Rough figures, taken from calculations and perturbed at random

According to approximate HSE06, the (C_B + O_N) complex in hexagonal boron nitride has an Ec − ε(2+/+) of 3.4 eV.

At the approximate HSE06 level, the (Al_C + C_i) complex in cubic diamond (carbon) (remark: Al_C–C_i(+2) has rearranged away from the named sites) shows an Ec − ε(2+/0) of 3.93 eV.